Surrogate-model predictions for possibly hypothetical materials:

Crystal  Space group  Method  Hole polaron mass [m_e]
AsRuS  P21/c, No. 14  ML-r2SCAN  0.90
CaGa2N2  R-3m, No. 166  ML-r2SCAN  0.38
TeO3  Cmcm  ML-r2SCAN  7.7
CaYV4AgTe3Se18  Ibca, No. 73  ML-r2SCAN+rVV10 and r2SCAN  2.15
ThSeS  P4/nmm  ML-r2SCAN  0.55
La4Ag3RhS2O6  Pm, No. 6  ML-r2SCAN  3.30
LaTiF7  P21/c  ML-r2SCAN  18.0
Si3As2  P63/mmc, No. 194  ML-r2SCAN  0.330
SnB2O4  R-3, No. 148  ML-r2SCAN  3.57
Li2SnSiS4  I-42m, No. 121  ML-r2SCAN  1.56
Zn2GaTaN4  I-4, No. 82  ML-r2SCAN  1.72
KSr2ReAs4  P21/m, No. 11  ML-r2SCAN  1.49
α-K2Te2  -  ML-r2SCAN+rVV10 and r2SCAN  2.05
CaLuAgTe3  P21/m, No. 11  ML-r2SCAN+rVV10 and r2SCAN  0.53
Mg3SbP  C2/m, No. 12  ML-r2SCAN  0.48
BaSnOTe  Pnma, No. 62  ML-r2SCAN+rVV10 and r2SCAN  0.77
SmBi2O4Br  P4/mmm, No. 123  ML-r2SCAN  1.79
InGaC2N4  Pmc21, No. 26  ML-r2SCAN  2.52
Sr3CaNi4O12  Pca21  ML-r2SCAN+U  6.9
NaAgZrS3  Cmcm, No. 63  ML-r2SCAN  1.08
Be2Hg3S5  P1, No. 1  ML-r2SCAN  0.96
Ga2S3  Cc, No. 9  ML-r2SCAN  2.05
MgB7  Cmmm, No. 65  ML-r2SCAN  1.07
Ba2Sr2CaGe2PbS8  P21  ML-r2SCAN  2.04